These calculated values have been blurred a little, so none is exact

1. SiC (space group F-43m), phosphorus migration by the interstitial mechanism, 3C, charge +3: approximate HSE06 (remark: In r2SCAN a form with the displaced host atom further from the guest, or the host further rearranged, lies up to 0.5 eV below the lowest compact form) migration barrier (in all three dimensions) 1.91 eV
2. diamond cubic Si (space group Fd-3m), substitutional In on the Si site next to the S_Si substitutional defect: approximate HSE06 binding energy for E_F pinned at mid-gap 1.5 eV
3. InGaZnO4 (space group P2/m), Si on Ga's site next to Zn on Ga's site, an ordered alloy: approximate HSE06 stabilization energy of the pair in Si_Ga(+1) + Zn_Ga(-1) → Si_Ga–Zn_Ga(0) 0.57 eV
4. m-HfO2, first-neighbour pair formed by the O_i defect and Ti at a site normally held by Hf: approximate HSE06 0/-2 level, VBM-referenced 2.23 eV